{"formula": "Rb2SrTa2O7", "sg": "C2/m", "xc": "ML-HSE06", "predicted smallest same-k valence-to-conduction gap with SOC [eV]": 4.0}
{"formula": "RbNa3Sb2O5", "sg": "P-1", "xc": "ML-r2SCAN", "predicted smallest same-k valence-to-conduction gap with SOC [eV]": 3.3}